A machine-learned model estimated all of the following values to approximate the stated functional; they are not calculations or measurements. Some random noise has been added.

When a pair of adjacent defects in monolayer MoS₂ comprising an added Ta atom on top of the layer and substitutional Fe on the Mo site is treated with ML-predicted DFT-HSE06, the complex binding energy (sum of the two neutral formation energies minus that of the neutral pair) is about 3.5 eV.
The ML-predicted DFT-HSE06 functional places the complex binding energy (neutral pair from neutral constituents, energy released on pairing) for the Zrᵢ–Ruᵢ center in 2H-MoS₂ at 1.23 eV.
If ML-predicted DFT-HSE06 is used for interstitial F next to interstitial Sc in BN (F-43m), the resulting pairing energy for neutral pair from neutral constituents (positive means attraction) is 5.7 eV.
Property: pair dissociation energy (energy needed to split the neutral pair into isolated neutral defects); system: In at a site normally held by Mo next to a single W adatom in monolayer MoS₂; ML-predicted DFT-HSE06 value: 1.8 eV.
At the ML-predicted DFT-HSE06 level, the pairing energy (energy released on pairing) for neutral pair from neutral constituents for Na on Sc's site next to interstitial O in cubic Sc2O3 (Ia-3) is 0.6 eV.
In ML-predicted DFT-HSE06, the binding energy of the complex for neutral pair from neutral constituents (energy cost of separating the pair) associated with the Hf–Pt complex (Hf$_\text{i}$–Pt$_\text{Al}$) in 2H-aluminium nitride is about 4.8 eV.
Within ML-predicted DFT-HSE06, the binding energy (neutral defects, > 0 is attractive) for a bismuth–nitrogen defect pair (Bi_O–N_O) in hexagonal La₂O₃ comes to about 1.1 eV.
ML-predicted DFT-HSE06 | a Zr atom occupying a Sn lattice site adjacent to Zr at an interstitial site in rutile tin dioxide (P4$_2$/mnm, #136) | E$_b$ (positive means attraction) for neutral pair from neutral constituents | about 0.48 eV
If you need the binding energy (neutral pair from neutral constituents, positive if bound) for the Ca–F complex (Ca_Sn–Fᵢ) in cassiterite (tin dioxide), ML-predicted DFT-HSE06 gives 1.2 eV.
The ML-predicted DFT-HSE06 result for the binding energy (positive if they attract) (between neutral defects) of an Au–P defect pair (Auᵢ–P_O) in cuprous oxide (Pn3̄m, cubic) is 1.4 eV.
